| Crystal | Space group | System | Functional | Remark | Result |
|---|---|---|---|---|---|
| Hf2V3Al | R-3m | (11-20) surface | ML-PBEsol | - | vacuum work function 3.91 eV |
| Cu2Fe2Mg18Ba3 | P4mm | - | ML-r2SCAN | - | ωp 2.95 eV |
| Si0.09375Ge0.90625/GaAs0.625Sb0.375 heterojunction, strained to Ge (110) | - | - | ML-HSE06 with spin–orbit coupling | this method failed a lab check | ΔEv (Si0.09375Ge0.90625 relative to GaAs0.625Sb0.375) -0.02 eV |
| amorphous 49.3P2O5–50.7ZnO (mol%) | - | - | ML-r²SCAN with HSE06's shift | a learned potential made the glass; this method failed a lab check | estimated Eg (Tauc) 5.86 eV |
| MnBe2Al6Zn3Rh6 | P-4m2 | - | ML-r2SCAN | - | ωp 3.83 eV |
| V2O5 (001) (shcherbinaite structure) with a TiN (001) overlayer | - | - | ML-r²SCAN+rVV10 with HSE06 band edges | - | electron injection barrier 0.44 eV |
| carbon | P63/mmc | dilute substitutional bromine dopant (Br_C) | ML-r²SCAN+rVV10 | - | ΔH_sol (elemental solute reference) 5.79 eV |
| a-Si55Te45 | - | - | ML-HSE06 | a learned potential made the glass | estimated energy gap excluding band tails 1.69 eV |
| PbGaPt4Y2 | P42/mmc | - | ML-r2SCAN | - | mean linear CTE at 300 K 12.7 ppm/°C |
| bilayer TaFeSe3 | - | - | ML-r²SCAN+rVV10 | this method failed a lab check | separation energy per unit area 0.314 J m⁻² |
| TiRe/CdZnTe2 (001) contact | - | - | ML-r2SCAN | - | specific interfacial energy 0.58 J m⁻² |
| HgIn (10-14)/ilmenite-type CaSnO3 (10-14) interface, fit 3 | - | - | ML-r²SCAN+rVV10 | this method failed a lab check | work of separation per unit area 0.88 J m⁻² |